Estimated by a model fitted to DFT

Compound & Method & Remark & Result \\
\hline
tetragonal Mo$_3$B$_2$(201)/cubic GeTe(100) interface & surrogate r2SCAN+rVV10 & this method failed a lab check: work of separation & work of interfacial separation 2.18 J m⁻² \\
orthorhombic InGaN$_2$(010) [wurtzite (10-10)]/rhombohedral La$_4$Ti$_3$O$_{12}$(0001) interface & surrogate r2SCAN+rVV10 & - & work of interfacial separation 1.35 J m⁻² \\
hexagonal LiPd(10$\bar{1}$1)/tetragonal Ni$_2$B(211) interface & surrogate r2SCAN+rVV10 & - & work of interfacial separation 3.23 J m⁻² \\
cubic TaIr$_3$(100)/cubic Au(100) interface & surrogate r2SCAN+rVV10 & - & work of interfacial separation 4.26 J m⁻² \\
Ce(001)/TiO$_2$(110) (brookite type) interface & surrogate r2SCAN+rVV10 & this method failed a lab check: a work of adhesion's change between two substrates & work of separation (WoS) 2.54 J m⁻² \\
V(110)/rock salt-structured NaF(110) interface & surrogate r2SCAN+rVV10 & this method failed a lab check: a work of adhesion's change between two substrates & work of separation (WoS) 0.81 J m⁻² \\
Pd(111)/Co2Si-structured Ni$_2$Si(101) interface & surrogate r2SCAN+rVV10 & this method has passed no lab check, and failed one on pairs that react & work of separation (WoS) 4.24 J m⁻² \\
Fm-3m La(111) on R-3m Ti8C5(0001) & surrogate r2SCAN+rVV10 & - & work of interfacial separation 3.22 J m⁻² \\
Fm-3m YSe(100) on R-3m Pt2Te3(0001) & surrogate r2SCAN+rVV10 & - & work of interfacial separation 0.93 J m⁻² \\
tetragonal Sn(101)/tetragonal Mo$_3$B$_2$(110) interface & surrogate r2SCAN+rVV10 & - & work of interfacial separation 3.18 J m⁻² \\
rhombohedral NiS(10$\bar{1}$1)/tetragonal Ti$_5$Te$_4$(110) interface & surrogate r2SCAN+rVV10 & - & work of interfacial separation 0.95 J m⁻² \\
tetragonal Mo$_5$Ge$_3$(101)/hexagonal Ru(0001) interface & surrogate r2SCAN+rVV10 & - & work of interfacial separation 4.57 J m⁻² \\
tetragonal CoSn$_2$(100)/rhombohedral Bi$_2$Se$_3$(0001) interface & surrogate r2SCAN+rVV10 & this method failed a lab check: work of separation & work of interfacial separation 0.41 J m⁻² \\
hexagonal V$_2$GaC(0001)/rhombohedral AlF$_3$(01$\bar{1}$2) interface & surrogate r2SCAN+rVV10 & this method failed a lab check: work of separation & work of interfacial separation 1.03 J m⁻² \\
tetragonal Gd$_2$BiO$_2$(101)/tetragonal NbP(001) interface & surrogate r2SCAN+rVV10 & - & work of interfacial separation 2.4 J m⁻² \\
Sb(0001)/anti-CdI2-structured Nb$_2$C(0001) interface & surrogate r2SCAN+rVV10 & this method has passed no lab check, and failed one on pairs that react & work of separation (WoS) 2.16 J m⁻² \\
I4/mcm Ir3Si(001) on P-6m2 WC(10-10) & surrogate r2SCAN+rVV10 & - & work of interfacial separation 4.77 J m⁻² \\
tetragonal ZnGeAs$_2$(100)/cubic HgF$_2$(100) interface & surrogate r2SCAN+rVV10 & - & work of interfacial separation 2.01 J m⁻² \\
tetragonal IrO$_2$(100)/cubic CsBr(110) interface & surrogate r2SCAN+rVV10 & this method failed a lab check: work of separation & work of interfacial separation 0.82 J m⁻² \\
cubic NbO(100)/cubic SrS(100) interface & surrogate r2SCAN+rVV10 & this method failed a lab check: work of separation & work of interfacial separation 1.77 J m⁻² \\
orthorhombic CoGe$_2$(201)/orthorhombic YGe(001) interface & surrogate r2SCAN+rVV10 & - & work of interfacial separation 2.17 J m⁻² \\
rhombohedral Ti$_8$C$_5$(01$\bar{1}$2)/tetragonal Sn(100) interface & surrogate r2SCAN+rVV10 & - & work of interfacial separation 2.43 J m⁻² \\
hexagonal V$_2$AlC(0001)/cubic CoSb$_3$(110) interface & surrogate r2SCAN+rVV10 & this method failed a lab check: work of separation & work of interfacial separation 3.34 J m⁻² \\
orthorhombic SiSe$_2$(010)/monoclinic Ga$_4$GeO$_8$(001) interface & surrogate r2SCAN+rVV10 & - & work of interfacial separation 0.31 J m⁻² \\